Machine-learning estimates, not calculations

We ran ML-predicted r2SCAN+rVV10 on Fd-3m Bi2Ir2O7(110) on Imm2 Cu2GeTe3(010) and found that its work of separation is 0.98 J/m².
We ran ML-predicted r2SCAN+rVV10 on NbC (100) on Cu₃VS₄ (110) (remark: this method failed a lab check: work of separation) and found that its work of separation is 1.09 J/m².
We ran ML-predicted r2SCAN+rVV10 on Pm-3n Mo3Si(111) on P-3m1 Sb2Te(0001) and found that its work of separation is 2.66 J/m².
We ran ML-predicted r2SCAN+rVV10 on Na₃Sb (101̄0) on MgCN₂ (011̄2) and found that its work of separation is 0.31 J/m².
We ran ML-predicted r2SCAN+rVV10 on Mg₂Si (110) on Sr₂B₂O₅ (001) and found that its work of separation is 0.91 J/m².
We ran ML-predicted r2SCAN+rVV10 on the Ce (001)–W-terminated W₂B (001) interface (remark: this method has passed no lab check, and failed one on pairs that react) and found that its work of separation is 3.93 J/m².
We ran ML-predicted r2SCAN+rVV10 on Na (100) on BeS (100) (remark: this method failed a lab check: work of separation) and found that its work of separation is 0.8 J/m².
We ran ML-predicted r2SCAN+rVV10 on R-3m Bi(0001) on Pnnm CrB4(101) and found that its work of separation is 1.06 J/m².
When ScNi₂ (110) on hexagonal CdSe (112̄0) is calculated with ML-predicted r2SCAN+rVV10 (remark: this method failed a lab check: work of separation), the work of separation is 2 J/m².
We ran ML-predicted r2SCAN+rVV10 on In (110) on TeO₃ (011̄2) (remark: this method failed a lab check: work of separation) and found that its work of separation is 3.15 J/m².
When Nd (0001) on AlPO₄ (0001) is calculated with ML-predicted r2SCAN+rVV10 (remark: this method failed a lab check: work of separation), the work of separation is 2.03 J/m².
We ran ML-predicted r2SCAN+rVV10 on ScGe (001) on Al (111) and found that its work of separation is 1.85 J/m².
We ran ML-predicted r2SCAN+rVV10 on tetragonal MoO₂ (101) on Mg (101̄1) and found that its work of separation is 2.06 J/m².
When MgO (100) on RbI (100) is calculated with ML-predicted r2SCAN+rVV10, the work of separation is 0.26 J/m².
When IrGe (011) on Ta₃S₂ (010) is calculated with ML-predicted r2SCAN+rVV10, the work of separation is 0.77 J/m².
We ran ML-predicted r2SCAN+rVV10 on Pnnm Pd2B(010) on Pnma SrCaSi(101) (remark: this method failed a lab check: work of separation) and found that its work of separation is 2.39 J/m².